Predictions of a model fitted to DFT for materials that may not exist (not simulated directly).

[ML-HSE06] InGaAl2O6 [#8]: predicted electronic band gap = 4.39 eV
[ML-HSE06] Zn3FeNi5Pb3F24 [C222]: predicted electronic band gap = 3.66 eV